These calculated values have been blurred a little, so none is exact

wurtzite GaN (space group P63mc), N at an interstitial site directly beside Fe substituting for Ga | approximate HSE06 | stabilization energy of the pair in Fe_Ga(0) + N_i(+2) → Fe_Ga–N_i(+2): 0.35 eV
sapphire (Al2O3), single Hf atom replacing Al directly beside Hf occupying one Al site | approximate HSE06 | charge-conserving binding energy for Hf_Al(-1) + Hf_Al(0) → Hf_Al–Hf_Al(-1): 1.62 eV